Machine-learning estimates, not calculations

{"formula": "monoclinic ZrO2", "case": "nitrogen atom at an interstitial site beside lutetium substituting for zirconium", "xc": "ML-predicted HSE06", "charge-conserving binding energy for Lu_Zr(-1) + N_i(-1) → Lu_Zr–N_i(-2) [eV]": -0.01}
{"formula": "cubic diamond (C)", "case": "Fe atom at an interstitial site beside Sn substituting for C", "xc": "ML-HSE06", "charge-neutral pair binding energy [eV]": 0.44}
{"formula": "α-GaN", "case": "nearest-neighbor pair of a hydrogen atom at an interstitial site and hafnium substituting for gallium", "xc": "estimated HSE06", "binding energy associated with Hf_Ga(+1) + H_i(-1) → Hf_Ga–H_i(0) [eV]": 1.19}
{"formula": "silicon", "case": "K_i interstitial paired with an extra, interstitial N atom", "xc": "surrogate HSE06", "binding energy (Fermi level at the conduction band's bottom) [eV]": 1.21}
{"formula": "HfO2", "sg": "Pca21", "case": "empty Hf lattice site immediately neighbouring one Lu atom in place of a host Hf atom", "xc": "ML-HSE06", "charge-conserving binding energy for Lu_Hf(-1) + v_Hf(-1) → Lu_Hf–v_Hf(-2) [eV]": 0.06}
{"formula": "h-BN", "case": "Si on B's site next to interstitial Cl", "xc": "estimated HSE06", "binding energy for Si_B(+1) + Cl_i(-1) → Si_B–Cl_i(0) [eV]": 2.31}
{"formula": "wurtzite AlN", "case": "single Li atom replacing Al and a single C atom replacing Al side by side", "xc": "estimated HSE06", "binding energy (attraction positive) for C_Al(+1) + Li_Al(+1) → C_Al–Li_Al(+2) [eV]": 1.04}
{"formula": "rutile SnO2", "sg": "P42/mnm", "case": "germanium on the tin site next to interstitial hydrogen", "xc": "surrogate HSE06", "equilibrium binding energy at the conduction band's bottom [eV]": 0.21}